Estimated by a model fitted to DFT

* tetragonal zirconium dioxide, As diffusing interstitially, triply positive: ML-predicted r²SCAN migration barrier 2.02 eV
* baddeleyite-type hafnia, Cd–Ba complex (CdHf–BaHf): surrogate HSE (remark: shallow levels aren't counted) charge-state transition level (2−/3−) referenced to the VBM 2.43 eV
* Al2O3 (C2/m), Au migration by the interstitial mechanism, θ-phase, charge +3: estimated HSE migration barrier 1.23 eV
* diamond cubic silicon, Mg–Lu complex (MgSi–LuSi): ML-HSE binding energy Eb for EF = Ev + Eg/2 (isolated defects minus complex) 1.61 eV
* HZO (Pc), Cu–Be complex (Cu(i)–Be(Zr)), an ordered alloy: estimated HSE binding energy Eb for neutral defects (isolated defects minus complex) 6.96 eV
* diamond-cubic Ge (Fd-3m), interstitial Co next to interstitial F: ML-estimated HSE binding energy Eb for Co(i)[1+] + F(i)[1−] -> (Co(i)-F(i))[0] (isolated defects minus complex) 0.52 eV
* wurtzite zinc oxide, Mn–Se complex (Mn(i)–Se(O)): estimated HSE binding energy Eb for Se(O)[0] + Mn(i)[1+] -> (Se(O)-Mn(i))[1+] (isolated defects minus complex) 0.18 eV
* anatase (titanium dioxide), N–La complex (N(i)–La(Ti)): surrogate HSE binding energy Eb for La(Ti)[1−] + N(i)[1+] -> (La(Ti)-N(i))[0] (isolated defects minus complex) 0.36 eV
* zinc-blende ZnSe, v(Zn)-mediated Mn(Zn) diffusion, singly positive: estimated r²SCAN migration barrier 1.65 eV
* zinc-blende gallium arsenide (F-43m), C–F complex (C(i)–F(As)): estimated HSE (remark: shallow levels aren't counted) charge-state transition level (1+/0) referenced to the VBM 0.65 eV
* 4H-silicon carbide, Co–C complex (CoC–CSi): ML-estimated HSE binding energy Eb for n-type limit, EF = Ec (isolated defects minus complex) 1.94 eV
* garnet YAG, Ge diffusing interstitially, doubly negative: ML-r²SCAN migration barrier 0.9 eV
* rhombohedral LAO, Fe–As complex (FeLa–AsAl): ML-estimated HSE binding energy Eb for As(Al)[2−] + Fe(La)[2−] -> (As(Al)-Fe(La))[4−] (isolated defects minus complex) 0.11 eV
* monoclinic gallium(III) oxide, Si–Ca complex (SiGa–CaGa): surrogate HSE binding energy Eb for Ca(Ga)[1−] + Si(Ga)[1+] -> (Ca(Ga)-Si(Ga))[0] (isolated defects minus complex) 0.56 eV
* cubic diamond (carbon), O–Mg complex (O(i)–Mg(C)): ML-predicted HSE binding energy Eb for Mg(C)[1−] + O(i)[0] -> (Mg(C)-O(i))[1−] (isolated defects minus complex) 2.94 eV
* In2O3 (Ia-3), Re migration by the interstitial mechanism, bixbyite, charge +3: ML-estimated r²SCAN migration barrier 1.93 eV